# Values estimated by a neural network for known or invented materials (not calculations)

Compound, Functional, Remark, Estimated Tauc band gap [eV]
amorphous Si67P33 oxide, ML-r²SCAN with HSE06's shift, a learned potential made the glass; this method failed a lab check, 7.74
amorphous Sb₉Ge₅₄Mg₃₇, ML-r²SCAN with HSE06's shift, a learned potential made the glass; this method failed a lab check, 1.05
amorphous 52.6MgO-33.1TiO₂-14.3Nb₂O₅ (mol%), ML-r²SCAN with HSE06's shift, a learned potential made the glass; this method failed a lab check, 4.32
amorphous Ga₃₆Ge₇Se₅₃Sn₄, ML-r²SCAN with HSE06's shift, a learned potential made the glass; this method failed a lab check, 1.45